Estimates, from a fitted model

Each compound, then its ML-estimated hardness [GPa]
ScRh3Ag0.34C0.66 (Pm-3m), 6.5
Er2Ni2O5, 8
SrLuNiS3, 3.3
K3Sc2Cl9, 0.9
Ge26Y16, 4.6
Gd0.83Y0.17Ni3, 4.9
Ti0.6V0.4C (Fm-3m), 34
SrBe3Ga2 (Pmc21), 7.1